About these data: all values are estimated by a machine-learned model of the named method and are neither calculated nor measured. Some random noise has been added.

Surrogate HSE predicts the E_bind (> 0 is attractive) for neutral defects for the N-Sn pair (Nᵢ–Sn(Ge)) in zincblende Si₀.₅Ge₀.₅ (#216, chemically ordered alloy) to be 0.0 eV.
What does surrogate HSE give for the association energy (neutral defects, positive = bound) of Ti_i-Ag_i in Si (elemental silicon)? 0.72 eV.
If surrogate HSE is used for Ni on Si's site next to interstitial Au in diamond cubic Si (Fd-3m), the resulting binding energy Eb (neutral defects, positive if bound) is 2.28 eV.
The surrogate HSE number for the complex binding energy for neutral pair from neutral constituents (isolated defects minus complex) of the Ag interstitial neighboring Co on the Ge site (Ag<sub>i</sub>–Co<sub>Ge</sub>) in zincblende SiGe (F-43m, no. 216, compositionally ordered alloy) is 1.83 eV.
According to surrogate HSE, the binding energy (neutral pair from neutral constituents, positive means attraction) for the Cu–vacancy complex (Cu_i–V_Si) in zinc blende SiGe (F-43m, #216, ordered mixed crystal) equals 3.0 eV.
In the case of a vacancy of Ge next to C on Si's site in zinc-blende SiGe (F-43m, an ordered alloy), the Eb (neutral pair from neutral constituents, isolated defects minus complex) from surrogate HSE is -0.43 eV.
The table lists the surrogate HSE binding energy (positive if they attract) (between neutral defects) for Au on Ge's site next to H on Ge's site in zinc-blende SiGe (F-43m, an ordered alloy) as 0.7 eV.
The surrogate HSE prediction for the interstitial trapping energy (energy before capture minus energy after, neutral charge states throughout) of O at an interstitial site held at the S3V complex in α-Ge is about 1.3 eV.
For a single vanadium interstitial trapped by a monovacancy with four B substituted in its first shell in germanium (Ge) (remark: all defects neutral), the surrogate HSE interstitial trapping energy is 4.4 eV.
Here the association energy (energy released on pairing) for neutral pair from neutral constituents for the calcium–nitrogen complex (Ca_Ge–N_i) in zinc-blende Si0.5Ge0.5 (chemically ordered alloy) is given by surrogate HSE as about 2.63 eV.
With surrogate HSE, the interstitial binding energy (relative to the existing neutral cluster and a distant neutral interstitial, positive if bound) for the vacancy-dopant cluster Ga3V in germanium with the Ti interstitial attached is about 2.42 eV.
For the binding energy (energy released on pairing) for neutral pair from neutral constituents for the (Li_Si + Y_Ge) complex in zinc blende Si₀.₅Ge₀.₅ (ordered alloy structure), the surrogate HSE value is 2.68 eV.
Turning to barium on a lattice site neighboring copper on a lattice site (Ba_Si–Cu_Si) in Si-I, the surrogate HSE binding energy (isolated defects minus complex) for neutral defects amounts to 1.7 eV.
The surrogate HSE result for the interstitial binding energy (relative to the existing neutral cluster and a distant neutral interstitial, positive if bound) of interstitial Ru added to the dopant-decorated vacancy Zn2V in elemental silicon-I is 2.3 eV.
For a complex of one vacancy and one Be and one C on adjoining lattice sites in Ge, the surrogate HSE overall cluster binding energy (all species neutral, positive when more stable than the fully separated parts) is 0.59 eV.
